# Learned estimates of DFT results for known or invented materials (not first-principles results)

When AlRhSe<sub>3</sub> (aluminum rhodium selenide) (space group #36) is calculated with ML-r2SCAN+rVV10, the estimated min. direct gap is 1.22 eV.
When As3 Fe1 O21 Sc2 Se3 (space group #4) is calculated with ML-r2SCAN+U+rVV10, the estimated min. direct gap is 2.90 eV.